Provenance: each value below was estimated by a machine-learned model emulating the named method, and none was calculated or measured. Some random noise has been added.

According to ML-estimated HSE, the binding energy (positive if they attract) (between neutral defects) for a Sr substitutional on W complexed with a vacancy on the Se sublattice in 2H-WSe2 equals 1.91 eV.
When the titanium nitride (001)/tantalum hemicarbide (01-11) (anti-CdI2 type) interface with H impurities at 2.9e14 cm⁻² (remark: not checked against measurements) is treated with ML-estimated r²SCAN, the relaxed separation work (lower of the values for leaving the impurity on the film or on the substrate) is about 1.5 J m-2.
The predicted film-substrate work of separation (including relaxation, with the impurity remaining on the surface where it is more stable) for the silver(111)-on-molybdenum monoboride (112) (α-MoB type) interface carrying C at 3/4 monolayer coverage (remark: this method has passed no lab check, and failed one on pairs that react), using ML-estimated r²SCAN+rVV10, is 1.32 J m-2.
Property: binding energy (positive if they attract) (between neutral defects); system: the complex formed by the S interstitial and the Ru interstitial (Sᵢ–Ruᵢ) in diamond cubic elemental silicon; ML-estimated HSE value: 0.8 eV.
Modelling the Cd$_{\mathrm{Si}}$–Ba$_{\mathrm{Ge}}$ center in zinc-blende SiGe (an ordered alloy) with ML-estimated HSE, one finds that the pairing energy (positive = bound) for neutral pair from neutral constituents is 1.5 eV.
For the interfacial segregation energy (energy at the preferred interface site, taking the semiconductor interior as zero) of S occupying one Si site at the interface that SiGe(001) forms with trinickel silicide (Cu3Au type) (remark: an idealized interface), ML-estimated r²SCAN yields about -2.3 eV.
The ML-estimated r²SCAN relaxed film-substrate work of separation for the antimony(0001)/ditungsten carbide (111) (ζ-Fe2N type) stack with S at a coverage of 0.70 ML between the layers (remark: not checked against measurements) is 0.1 J m-2.
The binding energy (positive if they attract) (between neutral defects) for As on Se's site next to Zr on Zn's site in zinc-blende ZnSe (F-43m), according to ML-estimated HSE, is 2.9 eV.
The table lists the ML-estimated HSE E_bind for neutral pair from neutral constituents (energy cost of separating the pair) for Bi incorporated on the O sublattice next to Mn incorporated on the Y sublattice in cubic yttrium(III) oxide as 2.3 eV.
ML-estimated r²SCAN | the silver(001)/zinc oxide (10-10) (wurtzite type) boundary decorated with C at a coverage of 0.58 ML (remark: not checked against measurements) | work of separation (relaxed separated slabs minus the joined interface, per unit area, with the impurity on its preferred side) | 0.2 J m-2
The interfacial work of separation (both surfaces relaxed, impurity retained by the one that binds it more strongly) for the interface between rhodium(111) and thorium dioxide (111) (fluorite type) containing S at a dose of 9.2e14 cm^-2 (remark: not checked against measurements), according to ML-estimated r²SCAN, is about 0.1 J m-2.
System: an extra Zn atom between lattice sites added to a vacancy whose nearest neighbours include four Bi in α-Ge; functional: ML-estimated HSE; sequential binding energy (energy with which the preformed neutral cluster holds one further neutral interstitial): about 1.5 eV.
Entry for a pair made of a substitutional Al impurity and W in an interstitial position in carbon (C) (Fd-3m): ML-estimated HSE Eb for neutral defects (positive = bound) = 5.71 eV.
Using ML-estimated HSE, we find that the association energy (neutral defects, positive if bound) for As on Ge's site next to interstitial Co in diamond-cubic Ge (Fd-3m) is about 0.6 eV.
The Eb (neutral pair from neutral constituents, isolated defects minus complex) obtained with ML-estimated HSE for a hafnium interstitial neighboring a boron interstitial in GaAs (gallium arsenide) is 2.2 eV.
Based on ML-estimated r²SCAN, the film-substrate work of separation (including relaxation, with the impurity remaining on the surface where it is more stable) for nickel monoaluminide (110)/dinickel silicide (210) (Co2Si type) with a sheet density of 1.0e15 N atoms per cm² between film and substrate (remark: not checked against measurements) is estimated at 2.1 J m-2.
ML-estimated HSE predicts the binding energy (positive if they attract) (between neutral defects) for zinc on the zirconium site neighboring a zirconium vacancy defect (ZnZr–VZr) in HZO (Pc, monoclinic, ordered alloy) to be 0.03 eV.
The ML-estimated HSE binding energy (separated minus paired, all defects neutral) for Ga on the Te sublattice immediately neighbouring the Te monovacancy in 1L-MoTe2 is 0.6 eV.
